Surrogate-model predictions for known or invented materials (not simulated directly)

When RbGeF5 [Imma, #74] is calculated with ML-r²SCAN, the conduction-band effective mass is 0.70 m₀.
When HfPtGe [F-43m, #216] is calculated with ML-r²SCAN, the conduction-band effective mass is 0.68 m₀.
When Bi3Mg2Nb3O14 [R-3m, #166] is calculated with ML-r²SCAN, the conduction-band effective mass is 0.86 m₀.
When C12OI10 [P-3, #147] is calculated with ML-r2SCAN+rVV10, the conduction-band effective mass is 1.24 m₀.
When Ag4Sb3Rh3Se2O20 [C2] is calculated with ML-r²SCAN, the conduction-band effective mass is 0.54 m₀.
We ran ML-r²SCAN on Sm3Ga2NiAsSeS7 [P63, #173] and found that its conduction-band effective mass is 2.12 m₀.
We ran ML-r²SCAN on Ba2FeAmO6 [Fm-3m, #225] and found that its conduction-band effective mass is 2.9 m₀.
When C12H12ClMoP2O3 [P-1] is calculated with ML-r2SCAN+rVV10, the conduction-band effective mass is 10.9 m₀.
When Ca(IO3)2 [Fdd2] is calculated with ML-r²SCAN, the conduction-band effective mass is 1.74 m₀.
When Ba3Sc2S5F2 [I4/mmm, #139] is calculated with ML-r²SCAN, the conduction-band effective mass is 0.49 m₀.
We ran ML-r²SCAN on HfZrON2 [I4mm, #107] and found that its conduction-band effective mass is 0.42 m₀.
We ran ML-r²SCAN on Zn5CdSe4Br4 [Cmm2, #35] and found that its conduction-band effective mass is 0.229 m₀.
We ran ML-r2SCAN+rVV10, without spin-orbit coupling, over all directions on Ga4TeSe4 [I4mm] and found that its conduction-band effective mass is 0.37 m₀.
When C13H14Cl2N4OZn [P2/c, #13] is calculated with ML-r2SCAN+rVV10, the conduction-band effective mass is 5.9 m₀.
When ZnPdGa2Te5 [P21, #4] is calculated with ML-r2SCAN+rVV10, the conduction-band effective mass is 0.60 m₀.
We ran ML-HSE06 with spin-orbit coupling where it matters, over all directions on C10H14O3 [P21, #4] and found that its conduction-band effective mass is 6.1 m₀.
When ordered Hf0.875Zr0.125O2 [P-42m, #111] is calculated with ML-r²SCAN, the conduction-band effective mass is 1.58 m₀.
We ran ML-r²SCAN on CuAlNF [Pnma, #62] and found that its conduction-band effective mass is 0.55 m₀.
When RbZn2(SO3)2(OH) [P-1] is calculated with ML-r²SCAN, the conduction-band effective mass is 1.61 m₀.
We ran ML-r2SCAN+rVV10 on RaInCl3 [Cmcm, #63] and found that its conduction-band effective mass is 0.65 m₀.
When LaInS3 [Pnma, #62] is calculated with ML-r²SCAN, the conduction-band effective mass is 0.64 m₀.
When Si5As2S8 [P-3m1, #164] is calculated with ML-HSE06+SOC, the conduction-band effective mass is 0.50 m₀.
When Cs5K12Rb3NaInBi8 [P-6m2, #187] is calculated with ML-r2SCAN+rVV10, the conduction-band effective mass is 0.148 m₀.
We ran ML-r²SCAN on Ca2Ga(CN2)2N [Pm, #6] and found that its conduction-band effective mass is 0.66 m₀.
We ran ML-r2SCAN+rVV10 on LaInTeSe4 [P-31m, #162] and found that its conduction-band effective mass is 0.32 m₀.
We ran ML-r²SCAN on K4Na4Sn4Te3S9 [C2/c] and found that its conduction-band effective mass is 0.51 m₀.
When Na14Hf7BiI2Br14Cl29 [C2/m, #12] is calculated with ML-r2SCAN+rVV10, the conduction-band effective mass is 6.4 m₀.
When CsRb2MoF6 [P-1, #2] is calculated with ML-r2SCAN+U, the conduction-band effective mass is 0.55 m₀.
We ran ML-r2SCAN+rVV10 on Ba(C2H2O4)(C2O4)·2H2O [C2/c] and found that its conduction-band effective mass is 6.0 m₀.
When BiRhF6 [R-3, #148] is calculated with ML-r²SCAN, the conduction-band effective mass is 1.49 m₀.
We ran ML-r2SCAN+U on Mn7CrPb8S4O28 [R3m, #160] and found that its conduction-band effective mass is 2.32 m₀.
We ran ML-r²SCAN on BaCo2(AsO4)2 [P63/mmc, #194] and found that its conduction-band effective mass is 0.47 m₀.